Estimates, from a fitted model

# ML-estimated thermal conductivity [W/(cm K)]; ML-estimated melting point [K]; ML-estimated atomic volume [Å³]
Mg0.005Mn0.97Fe0.017B0.003CO3 | 0.045, 1303, 10.29
BSnTe3 | 0.011, 827, 28.6
TmP | 0.10, 2935, 21.8
Pt12Fe4Ce | 0.12, 1663, 15.43
SnAg2BaO4 | 0.016, 1326, 16.57
GdTlS2 | 0.012, 1572, 26.2
Zn0.1Cd0.9Se | 0.037, 1433, 27.5
YbCaKF6 | 0.022, 1324, 15.08